Within ML-r2SCAN+rVV10, GeLaS$_{2}$ [R$\bar{3}$m, #166] is found to have an interband ε2 (0.75 eV) of 2.32.
GdSr$_{3}$ [Fm$\bar{3}$m, #225] was studied in ML-r2SCAN meta-GGA, where its reflectance (dip in reflectance) equals 45.6 %.
Within ML-r2SCAN+U+rVV10, K2TlCrAt6 [Fm-3m] is found to have an estimated least direct gap of 1.03 eV.
CrRu$_{6}$Si$_{5}$ [Cmcm, #63] was studied in ML-r2SCAN meta-GGA, where its reflectance (650 nm) equals 47.6 %.
Within ML-r2SCAN meta-GGA, Ta4NS5 [C2/m] is found to have an elastic constant (C44) of 67.2 GPa.
Within ML-r2SCAN meta-GGA, TaCr2InCl [P4/mmm] is found to have an interband ε2 (0.5 eV) of 15.8.
Within ML-r2SCAN+rVV10, GdAtHBr [C2/c] is found to have a formation energy with spin-orbit coupling of -1.40 eV/atom.
ordered InZn$_{2}$Sn$_{1.5}$Ge$_{0.5}$ [P$\bar{4}$m2, #115] was studied in ML-r2SCAN meta-GGA, where its reflectance (dip in reflectance) equals 73.8 %.
Within ML-r2SCAN meta-GGA, CaAlGeF [P3m1] is found to have a vibrational free energy (298 K) of -2 meV/atom.
Within ML-r2SCAN meta-GGA, HfTiAs2Se2 [Imm2] is found to have a permittivity at 633 nm (ε1) of 12.1.
ordered Ga$_{0.75}$In$_{0.25}$Cu [P4/mmm, #123] was studied in ML-r2SCAN meta-GGA, where its wavelength (dip in reflectance) equals 566 nm.
Co$_{2}$Sn$_{14}$S$_{7}$ [Cmmm, #65] was studied in ML-GGA-PBEsol, where its magnetisation equals 0.013 T.
Within ML-r2SCAN meta-GGA, STi$_{3}$Bi$_{2}$P$_{2}$ [P3m1, #156] is found to have a reflectance (450 nm) of 50.1 %.
NaMnH$_{10}$C$_{13}$Br$_{2}$O$_{4}$ [C2/c, #15] was studied in ML-r2SCAN+rVV10 shifted to the HSE06 gap, where its Abbe number equals 24.1.
Within ML-r2SCAN shifted to the HSE06 gap, Li$_{6}$Sr$_{3}$Nb$_{2}$O$_{11}$ [Pmma, #51] is found to have a direct absorption at 589 nm of 0.0 per μm.
Within ML-r2SCAN meta-GGA, Ga$_{5}$S$_{5}$Br [Pmn2$_{1}$, #31] is found to have an elastic constant (C33) of 53 GPa.
HfVIn [Amm2, #38] was studied in ML-r2SCAN meta-GGA, where its estimated band gap with spin-orbit coupling equals 0.00 eV.
Within ML-r2SCAN meta-GGA, YCe$_{5}$Sn$_{6}$ [C2/m, #12] is found to have a plasmonic quality −ε1/ε2 at 633 nm of 0.00.
Within ML-r2SCAN meta-GGA, Ca$_{12}$ZnAg$_{2}$Pd$_{4}$Pt$_{2}$ [I$\bar{4}$m2, #119] is found to have a density of 4.89 g/cm³.
HgSc2ZrSe6 [R3] was studied in ML-r2SCAN meta-GGA, where its electron mass (along c) equals 1.06 m_e.
CsMnFeBr6 [P312] was studied in ML-r2SCAN+U+rVV10, where its hole mass (in the ab plane) equals 6.6 m_e.
Within ML-r2SCAN+rVV10 with HSE06 band edges, I4/mmm Ba2ZrS4(001) on Pm-3m BaSnO3(100) is found to have a conduction offset (film less substrate) of 0.14 eV.
Pnma P2O5(100) on I-42d CdGeAs2(101) was studied in ML-r2SCAN+rVV10, where its shortest distance across equals 2.51 Å.
Within ML-r2SCAN meta-GGA, BiYS$_{3}$ [R3c, #161] is found to have a largest thickness coupling k2 of 11.06 %.
ZnCN$_{2}$ [I$\bar{4}$2d, #122] was studied in ML-r2SCAN meta-GGA, where its electronic polarisability equals 5.78 Å³ per formula unit.
Sr$_{2}$ScTe$_{3}$F [P3m1, #156] was studied in ML-r2SCAN shifted to the HSE06 gap, where its estimated onset above band gap equals 0.668 eV.
Within ML-r2SCAN meta-GGA, Mg$_{8}$Al [C2/m, #12] is found to have an elastic constant (C13) of 25 GPa.
SrCo(PO$_{4}$)$_{2}$ [P$\bar{1}$, #2] was studied in ML-r2SCAN+U, where its distance to the next valence band of its spin equals 0.041 eV.
ZrVSn$_{2}$ [I4/mmm, #139] was studied in ML-r2SCAN meta-GGA, where its magnetisation equals 0.000 T.
Sc$_{4}$Co$_{7}$Ge$_{6}$ [Im$\bar{3}$m, #229] was studied in ML-r2SCAN meta-GGA (remark: probably metallic, and in good metals electrons carry most of the heat), where its minimum lattice thermal conductivity equals 1.31 W/(m K).
A neutral Y monovacancy ($\mathrm{V_{Y}}$) in Ni$_{8}$Y$_{2}$Te [P4/mmm, #123] was studied in ML-r2SCAN meta-GGA, where its change of the net moment by a vacancy equals 0.179 μB.
Within ML-HSE06 hybrid DFT, Li$_{2}$BaSnTe$_{4}$ [P6$_{3}$cm, #185] is found to have a magnetic moment of 0.000 μB/atom.